These calculated values have been blurred a little, so none is exact

| crystal | system | method | remark | binding energy (positive if they attract) (between neutral defects) [eV] |
|---|---|---|---|---|
| monoclinic ZrO2 | nearest-neighbor pair of interstitial F and a Sr_Zr substitution | approximate HSE06 | Sr_Zr–F_i(0) can rearrange into a lower defect; the host may rearrange around Sr_Zr–F_i(0); Sr_Zr–F_i can rearrange into a lower defect; the host may rearrange around Sr_Zr(0); the host may rearrange around F_i(0); F_i can rearrange into a lower defect | 1.3 |